Gd3SbCrS7 (P1)
functional: ML-r2SCAN meta-GGA
remark: without LO-TO splitting
highest zone-center phonon: 357 cm-1

Hf in Al at 750 K
functional: ML-r2SCAN meta-GGA
free energy of segregation to grain boundaries: -0.32 eV

a-SiTeSeS (atomic ratio Si:Te:Se:S = 15:47:20:18)
functional: ML-r2SCAN+D3
remark: a learned potential made the glass
estimated gap without tail states: 1.28 eV

CuBiPbO2S (P4/nmm), substitutional chlorine impurity at the oxygen site, growth conditions most conducive to defect formation
functional: ML-r2SCAN with HSE06 band edges
remark: further charges may be stable
formation energy with Fermi level in mid gap: 2.12 eV

GaPt3Mg4 (Immm)
functional: ML-r2SCAN, from the Fermi surface
mean plasma frequency: 5.80 eV

ordered Ga0.2Al0.8Sb (Imm2)
functional: ML-r2SCAN meta-GGA
estimated band gap: 1.28 eV

BaZrO3 (barium zirconate) (R-3c), substitutional vanadium impurity at the zirconium site
functional: ML-HSE06 hybrid DFT
remark: further charges may be stable
transition level above valence band (0/-1): 2.63 eV

a-Mg16.6Sn9.5Zr9.1In4.4O60.4
functional: ML-r2SCAN+rVV10
remark: a learned potential made the glass
Young's modulus: 129 GPa

junction between GeSn (Sn fraction 0.125) and GaAsSb (Sb fraction 0.25), strained to Si0.25Ge0.75 (001)
functional: ML-HSE06+SOC
remark: this method failed a lab check
electron barrier from the first layer into the second: 0.11 eV

Ca3C (I4/m)
functional: ML-r2SCAN meta-GGA
resistivity at 300 K: 18.7 μΩ cm

stack with a mixed oxide of tungsten (75%) and beryllium (25%) between amorphous SiO2 and amorphous HfO2
functional: ML-r2SCAN meta-GGA
remark: a learned potential made the glass; this method failed a lab check; the HfO2 is largely crystalline
threshold shift: -0.082 V

a-Si–Al–Zr–B–O–N (21.2 at.% Si, 12 at.% Al, 3.5 at.% Zr, 1.9 at.% B, 43.6 at.% O and 17.8 at.% N)
functional: ML-r2SCAN+rVV10
remark: a learned potential made the glass
density: 3.00 g/cm³

La4Ta6Al3Sn2Pd (R-3m)
functional: ML-r2SCAN meta-GGA
bulk modulus: 98 GPa

In0.375Al0.125Ga0.5As0.8125P0.1875/In0.5625Al0.4375As0.25P0.75 on In0.5Ga0.5P(001)
functional: ML-HSE06+SOC
remark: this method failed a lab check
electron barrier from the first layer into the second: 0.34 eV

Au9Cu3FeNa3O16 (Pnc2)
functional: ML-r2SCAN+rVV10
bulk modulus: 108 GPa

Al2NiNa (Cmcm)
functional: ML-r2SCAN meta-GGA
formation energy: -0.23 eV/atom